We used a machine-learned model to estimate what the named method would give for every value below; these are not calculations or measurements. Some random noise has been added.

In surrogate r2SCAN, the work of separation associated with an overlayer of TiN(001) on YF3(010) (β-YF3 structure) with H at 13.6 atoms per nm² at the buried interface (remark: not checked against measurements) is 0.1 J/m2.
Q: What is the surrogate r2SCAN+rVV10 film-substrate work of separation (including relaxation, with the impurity remaining on the surface where it is more stable) for the Al(001)/C40-type TaSi2(11-21) interface with 0.13 ML of O (remark: this method has passed no lab check, and failed one on pairs that react)? A: about 2.1 J/m2.
At the surrogate r2SCAN level, the interfacial work of separation for the Au(001)/IrO2(110) (rutile structure) interface after the addition of a sheet density of 6.3e14 F atoms per cm² (remark: not checked against measurements) is 1.1 J/m².
With the surrogate r2SCAN functional, the work of separation for W(110) bonded to Ta2B(101) (CuAl2 structure) with Mn at 10.3 atoms per nm² in between (remark: not checked against measurements) works out to 5.2 J/m2.
For an interface holding 0.55 ML of Ti between Ag(001) and fluorite-type CaF2(111) (remark: not checked against measurements), the surrogate r2SCAN interfacial work of separation is 1.0 J/m2.
The value we adopt for the surrogate r2SCAN interfacial work of separation of Rh(001) on 4H-type SiC(10-10) with 1.1e15 atoms/cm² of S trapped beneath the film (remark: not checked against measurements) is 0.9 J/m².
